Estimated by a model fitted to DFT

Y2GeO5 (20-1) [C2/c]/BeF2 (01-11) [P3121] junction by ML-predicted r2SCAN+rVV10 => work of interfacial separation 1.81 J/m^2
TaN (10-10) [P-6m2]/CoAl (110) [Pm-3m] junction by ML-predicted r2SCAN+rVV10 => work of interfacial separation 2.46 J/m^2
NbAs (001) [I41md]/KHoS2 (0001) [R-3m] junction by ML-predicted r2SCAN+rVV10 (remark: this method failed a lab check: work of separation) => work of interfacial separation 0.33 J/m^2
LaMg3 (100) [Fm-3m]/Ag2BaSnSe4 (001) [I222] junction by ML-predicted r2SCAN+rVV10 (remark: this method failed a lab check: work of separation) => work of interfacial separation 2.12 J/m^2